ML-r²SCAN gives intermetallic Hf5Ga10Cu2Pt3 in Pmm2 a Fermi-surface rms average of vF of 4.90 ×10⁵ m/s.

ML-r²SCAN predicts that strontium palladium germanide (Sr2Pd3Ge2) in C2/m has a Fermi-surface rms average of vF of 5.30 ×10⁵ m/s.

ML-r2SCAN+rVV10 predicts that Sc6SbAs2S3 in C2/m has a Fermi-surface rms average of vF of 5.17 ×10⁵ m/s.

ML-r²SCAN predicts that intermetallic Yb5Ba2 in C2/c has a Fermi-surface rms average of vF of 1.75 ×10⁵ m/s.

ML-r²SCAN predicts that intermetallic CsZnTl4 in Immm has a Fermi-surface rms average of vF of 7.04 ×10⁵ m/s.

ML-r²SCAN gives calcium indium nitride (Ca4InN3) in P63/mmc a Fermi-surface rms average of vF of 4.35 ×10⁵ m/s.

ML-r²SCAN predicts that Ba21Si22Tc5Pd7 in Pmmn has a Fermi-surface rms average of vF of 2.23 ×10⁵ m/s.

ML-r²SCAN gives strontium palladium arsenide (Sr2Pd6As) in C2/m a Fermi-surface rms average of vF of 4.29 ×10⁵ m/s.

ML-r²SCAN predicts that Ba3In8Ge3 in Immm has a Fermi-surface rms average of vF of 5.75 ×10⁵ m/s.

ML-r²SCAN predicts that barium iridium antimonide (BaIr2Sb2) in P21/m has a Fermi-surface rms average of vF of 4.49 ×10⁵ m/s.

ML-r²SCAN gives intermetallic Ca3YAu2 in Pmc21 a Fermi-surface rms average of vF of 2.64 ×10⁵ m/s.

ML-r²SCAN gives intermetallic Ni2AgAl in P4mm a Fermi-surface rms average of vF of 5.96 ×10⁵ m/s.

ML-r²SCAN gives CuGe2 in I4/mcm a Fermi-surface rms average of vF of 11.1 ×10⁵ m/s.

ML-r²SCAN gives Cu2Rh9Ir in P4/mmm a Fermi-surface rms average of vF of 3.56 ×10⁵ m/s.

ML-r²SCAN gives calcium nickel osmium oxide (Ca15Ni12Os35O8) in Imm2 a Fermi-surface rms average of vF of 2.19 ×10⁵ m/s.

ML-r²SCAN gives Ti6ZrBi in Amm2 a Fermi-surface rms average of vF of 1.66 ×10⁵ m/s.